Estimates for ideal, clean interfaces

P63/mmc C(0001) on F-43m AlSb(111)A by estimated r²SCAN+rVV10 (remark: this method failed a lab check: work of separation) -> ideal work of separation (W_sep) 0.3 J m-2
Pm-3m ZrRh3(100) deposited on P42/n Hf3Ge(100) by estimated r²SCAN+rVV10 -> ideal work of separation (W_sep) 5.3 J m-2
C2/m Nb6C5(021) deposited on I4/mmm Hf3Te2(001) by estimated r²SCAN+rVV10 -> ideal work of separation (W_sep) 1 J m-2
Pbcm thallium fluoride (100) deposited on P21/m hexaindium heptasulfide (001) by estimated r²SCAN+rVV10 -> ideal work of separation (W_sep) 0.2 J m-2
R-3m HgIn(10-14) deposited on Fm-3m ThGe(100) by estimated r²SCAN+rVV10 -> ideal work of separation (W_sep) 1.4 J m-2
R-3 calcium hexafluoroplatinate (01-12) deposited on Pm-3m cesium chloride (110) by estimated r²SCAN+rVV10 -> ideal work of separation (W_sep) 0.4 J m-2
Fd-3m HfMo2(100) deposited on Pmc21 AlGaN2(100) [wurtzite (11-20)] by estimated r²SCAN+rVV10 (remark: this method failed a lab check: work of separation) -> ideal work of separation (W_sep) 3.6 J m-2
Pm-3m YAg(111) deposited on Pmmn copper germanide (100) by estimated r²SCAN+rVV10 -> ideal work of separation (W_sep) 2.4 J m-2
Pm-3n Nb3Pt(100) deposited on C2/m tantalum diantimonide (001) by estimated r²SCAN+rVV10 -> ideal work of separation (W_sep) 3.8 J m-2
Cmce cobalt digermanide (110) deposited on P42/mnm germanium dioxide (110) by estimated r²SCAN+rVV10 (remark: this method failed a lab check: work of separation) -> ideal work of separation (W_sep) 1.4 J m-2
P63/mmc PtSb(10-10) deposited on P4132 Nb3Al2C(110) by estimated r²SCAN+rVV10 -> ideal work of separation (W_sep) 2.8 J m-2
Fm-3m Ni(100) on Fddd Ag2SO4(111) by estimated r²SCAN+rVV10 (remark: this method failed a lab check: work of separation) -> ideal work of separation (W_sep) 1.5 J m-2
Tl(0001) on LaScO3(100) (orthorhombic perovskite structure) by estimated r²SCAN+rVV10 (remark: this method failed a lab check: a work of adhesion's change between two substrates) -> separation work 0.6 J m-2
P63/mmc Ti2AlC(0001) deposited on Pmmn Ag3Sn(100) by estimated r²SCAN+rVV10 -> ideal work of separation (W_sep) 3.6 J m-2
P63/mmc cadmium(10-11) deposited on Fm-3m platinum(110) by estimated r²SCAN+rVV10 -> ideal work of separation (W_sep) 3.7 J m-2
I4/mmm NbPd3(001) deposited on I4/mmm titanium trialuminide (112) by estimated r²SCAN+rVV10 -> ideal work of separation (W_sep) 4 J m-2